# ML estimates for possibly hypothetical materials (not simulated directly)

ML-r²SCAN predicts that Y2Pt2V (Immm) has an imaginary part of the interband dielectric function at 2 eV of 18.1.
ML-r²SCAN predicts that TaVRhW intermetallic (No. 119) has an imaginary part of the interband dielectric function at 2 eV of 32.5.
ML-r²SCAN gives Ca7Ga10Ag4Au10 intermetallic (No. 12) an imaginary part of the interband dielectric function at 2 eV of 14.4.
ML-r²SCAN gives the lanthanum copper iridium arsenide La2Cu3IrAs4 (No. 115) an imaginary part of the interband dielectric function at 2 eV of 17.2.
ML-r²SCAN gives CoZnAl3 intermetallic (No. 47) an imaginary part of the interband dielectric function at 2 eV of 25.1.
ML-r²SCAN gives Mg2RhPd intermetallic (No. 8) an imaginary part of the interband dielectric function at 2 eV of 16.5.
ML-r2SCAN+rVV10 gives SrSbSe2F (P4/nmm) an imaginary part of the interband dielectric function at 2 eV of 8.9.
ML-r²SCAN gives the titanium platinum germanide Ti2Pt5Ge (No. 55) an imaginary part of the interband dielectric function at 2 eV of 30.0.
ML-r²SCAN gives MnAg3Zn4 intermetallic (No. 123) an imaginary part of the interband dielectric function at 2 eV of 11.7.
ML-r²SCAN gives La8NiZn2 intermetallic (No. 12) an imaginary part of the interband dielectric function at 2 eV of 23.7.
ML-r²SCAN predicts that VNi intermetallic (No. 67) has an imaginary part of the interband dielectric function at 2 eV of 31.6.
ML-r²SCAN gives the yttrium rhodium silicide YRh2Si2 (No. 139) an imaginary part of the interband dielectric function at 2 eV of 16.4.